README: all listed values are machine-learned estimates of what the stated method would give and should not be cited as calculations or measurements. Some random noise has been added.

Method: ML-predicted DFT-r2SCAN; property: segregation energy (minimum dopant energy over interface sites minus its energy within the semiconductor); structure: one B atom in place of a host Si atom at the plane of contact between a-Hf0.7Ga0.3O1.85 and SiGe3(001) (remark: an idealized interface; a learned potential made the glass); value: about -0.4 eV.
For v_As–P_As in B3 aluminum arsenide, ML-predicted DFT-HSE06 gives the binding energy (positive if they attract) (between neutral defects) as 0.4 eV.
What does ML-predicted DFT-r2SCAN give for the segregation energy per atom (most stable interface position minus a position inside the semiconductor) of a single Bi atom replacing Si at an interface site in the WB/Si(100) stack (remark: an idealized interface)? -1.16 eV.
Modelling the complex formed by a Ga substitutional and a Sc interstitial defect (Ga_Si–Sc_i) in diamond cubic silicon with ML-predicted DFT-HSE06, one finds that the binding energy (positive if they attract) (between neutral defects) is about 2.1 eV.
We report the ML-predicted DFT-r2SCAN best-site segregation energy (interface minus semiconductor interior) for S on a host lattice site at an interface site in the Hf/Ge(110) stack (remark: an idealized interface) as -2.8 eV.
The ML-predicted r²SCAN+rVV10 functional places the work of separation for an interface holding Cl impurities at 1.2e15 cm⁻² between Cu(111) and AlF3(01-12) (remark: this method failed a lab check: a work of adhesion's change between two substrates) at 0.3 J/m2.
When the CuPd(110)/PtCoO2(01-12) stack with 7.7 atoms/nm² of N between the layers (remark: this method has passed no lab check, and failed one on pairs that react) is treated with ML-predicted r²SCAN+rVV10, the interfacial work of separation is 0.4 J/m2.
